{"formula": "pseudobrookite TiGa2O5(001)", "case": "from the bulk band edges", "xc": "ML-r2SCAN", "ionisation energy [eV]": 6.80}
{"formula": "SrGe2O5", "sg": "Pbam", "case": "(010) surface, from the bulk band edges", "xc": "ML-r2SCAN", "ionisation energy [eV]": 7.71}
{"formula": "CdAg2GeTe2Se2(001)", "sg": "C2", "case": "from the bulk band edges", "xc": "ML-HSE06", "ionisation energy [eV]": 5.45}
{"formula": "TaPaO5(110)", "sg": "Pbcm", "case": "from the bulk band edges", "xc": "ML-HSE06", "ionisation energy [eV]": 7.92}
{"formula": "RaUO4", "sg": "Pbcm", "case": "(010) surface, from the bulk band edges", "xc": "ML-HSE06", "ionisation energy [eV]": 5.50}
{"formula": "ZrAg2S3(100)", "sg": "C2/m", "case": "from the bulk band edges", "xc": "ML-r²SCAN+rVV10", "ionisation energy [eV]": 5.45}
{"formula": "ZrBa5P4F2(100)", "sg": "Amm2", "case": "from the bulk band edges", "xc": "ML-HSE06", "ionisation energy [eV]": 2.93}
{"formula": "Bi2SeS2(100)", "sg": "Immm", "case": "from the bulk band edges", "xc": "ML-r2SCAN", "ionisation energy [eV]": 5.36}
{"formula": "UNa2Se2O10(30-1)", "sg": "C2/m", "case": "from the bulk band edges", "xc": "ML-HSE06", "ionisation energy [eV]": 9.18}
{"formula": "ZnCdMgTeO6(110)", "sg": "Pna2_1", "case": "from the bulk band edges", "xc": "ML-r2SCAN", "ionisation energy [eV]": 6.84}
{"formula": "PtBiSbO6(0001)", "sg": "P-31c", "case": "from the bulk band edges", "xc": "ML-HSE06", "ionisation energy [eV]": 5.60}
{"formula": "C12H8CoN8(010)", "sg": "P-1", "case": "from the bulk band edges", "xc": "ML-r2SCAN", "ionisation energy [eV]": 5.39}
{"formula": "Cs3H5P4O14(100)", "sg": "C2/c", "case": "from the bulk band edges", "xc": "ML-HSE06", "ionisation energy [eV]": 7.87}
{"formula": "SrSiN2", "sg": "Pna21", "case": "(110) surface, from the bulk band edges", "xc": "ML-HSE06", "ionisation energy [eV]": 3.23}
{"formula": "LaFeF6", "sg": "P21/m", "case": "(11-2) surface, from the bulk band edges", "xc": "ML-r²SCAN+U", "ionisation energy [eV]": 9.05}
{"formula": "W3MoTe4Se4", "sg": "P3m1", "case": "(0001) surface, from the bulk band edges", "xc": "ML-HSE06", "ionisation energy [eV]": 4.94}